Surrogate-model predictions

With surrogate hybrid DFT (HSE06), we obtain for a complex of a niobium atom occupying a hafnium lattice site and a zirconium atom occupying a hafnium lattice site ($\mathrm{Nb_{Hf}}$–$\mathrm{Zr_{Hf}}$) in m-hafnium oxide a binding energy (positive if they attract) (Nb_Hf(-1) + Zr_Hf(0) → Nb_Hf–Zr_Hf(-1)) of 0.02 eV.